Estimates for ideal, clean interfaces

When tetragonal AgInS2(110) grown on cubic MgAl2O4(110) is calculated with surrogate r2SCAN+rVV10, the work of separation is 1.01 J m-2.
We ran surrogate r2SCAN+rVV10 on a CuAu(101) coating on ReB2(10−10) (remark: this method has passed no lab check, and failed one on pairs that react) and found that its work of separation is 3.34 J m-2.
When Im-3m Nb(110) on Fd-3m ZrW2(110) is calculated with surrogate r2SCAN+rVV10, the work of separation is 4.58 J m-2.
When monoclinic TaAs2(20-1) grown on monazite-type LaVO4(010) is calculated with surrogate r2SCAN+rVV10 (remark: this method failed a lab check: work of separation), the work of separation is 0.67 J m-2.
We ran surrogate r2SCAN+rVV10 on rhombohedral PdCoO2(0001) grown on cubic LaS(100) and found that its work of separation is 4.41 J m-2.
We ran surrogate r2SCAN+rVV10 on cubic TiIr3(110) grown on tetragonal Cu2HgGeS4(001) (remark: this method failed a lab check: work of separation) and found that its work of separation is 2.35 J m-2.
When Im-3m Ta(100) on Fm-3m HoS(100) is calculated with surrogate r2SCAN+rVV10, the work of separation is 2.21 J m-2.
We ran surrogate r2SCAN+rVV10 on tetragonal BaNb4O6(001) grown on tetragonal BaO2(110) (remark: this method failed a lab check: work of separation) and found that its work of separation is 1.59 J m-2.